Machine-learning estimates, not calculations

Compound  Space group  System  Method  Remark  Result
monoclinic HfO2  -  nearest-neighbour configuration of a single W atom replacing Hf and substitutional W on the Hf site  ML-estimated HSE06  -  pair binding energy for a Fermi level at mid-gap 0.09 eV
Si2N2O  Cmc21  W on the Si sublattice as a nearest neighbour of Ga on the Si sublattice  estimated HSE06  -  fixed-charge binding energy (q = -3) -1.13 eV
zinc-blende GaAs  -  Zr atom occupying a Ga site beside a N atom occupying an As site  surrogate HSE06  -  binding energy (positive if they attract) (N_As(0) + Zr_Ga(+1) → N_As–Zr_Ga(+1)) 0.27 eV
Al2O3  C2/m  Ag migration by the interstitial mechanism, θ-phase, charge +2  ML-predicted r2SCAN  -  kinetic barrier to long-range diffusion 0.44 eV
rhombohedral perovskite LaAlO3  -  B_La-V_Al complex  surrogate HSE06  shallow levels aren't counted  ε(+1/0) above the valence band maximum 0.79 eV
low quartz (SiO2)  -  complex of one Re atom in place of a host Si atom and the Na interstitial at nearest-neighbour separation  surrogate HSE06  -  fixed-charge binding energy for Re_Si(-1) + Na_i(-1) → Re_Si–Na_i(-2) 0.81 eV
4H-SiC  -  Cu on C's site next to interstitial C  estimated HSE06  -  complex binding energy with E_F at mid-gap 3.27 eV
zinc-blende AlAs  -  first-neighbour pair formed by substitutional C on the As site and Re on the Al sublattice  ML-predicted HSE06  shallow levels aren't counted  +1/0 thermodynamic level below the CBM 1.18 eV
InGaZnO4  P2/m  nearest-neighbor pair of Re on the Zn site and Hf substituting for Zn, an ordered alloy  estimated HSE06  -  E_B (neutral) -0.18 eV
wurtzite GaN  P63mc  Al on Ga's site next to Ti on Ga's site  estimated HSE06  -  charge-neutral pair binding energy 0.01 eV
zinc-blende ZnS  -  Lu replacing a Zn atom paired with a F_i interstitial  ML-HSE06  shallow levels aren't counted  E(+1/0) − E_VBM 0.07 eV
HfZrO4  Pc  extra, interstitial F atom beside substitutional Fe on the Zr sublattice, an ordered alloy  ML-predicted HSE06  -  binding energy of the complex formed via Fe_Zr(-2) + F_i(-1) → Fe_Zr–F_i(-3) 0.04 eV
β-Ga₂O₃  C2/m  interstitial vanadium diffusion, q = +5  ML-HSE06  -  migration barrier 1.11 eV
bulk 2H-MoS2  -  one Sn atom in place of a host Mo atom adjacent to Be on the Mo sublattice  ML-HSE06  shallow levels aren't counted  location of ε(0/-1) above the valence band edge 0 eV
wurtzite BeO  P63mc  B_Be substitutional defect and Sc at a site normally held by Be side by side  estimated HSE06  shallow levels aren't counted  0/-2 ionization level above the VBM 7.69 eV
h-BN  P63/mmc  single Ge atom replacing B in the first coordination shell of substitutional Cu on the B site  ML-predicted HSE06  -  association energy for Cu_B(0) + Ge_B(+1) → Cu_B–Ge_B(+1) 0.63 eV